Rough figures, taken from calculations and perturbed at random

At the approximate HSE06 level, a complex of the Ta_Hf substitutional defect and N substituting for O at nearest-neighbour separation in monoclinic HfO2 shows a defect-pair binding energy for N_O(-1) + Ta_Hf(-1) → N_O–Ta_Hf(-2) of 0.26 eV.